{"formula": "amorphous Y58Zr20Sc15Ti7 oxide", "xc": "ML-r²SCAN+rVV10", "remark": "a learned potential made the glass", "formation energy per atom [eV/atom]": -3.77}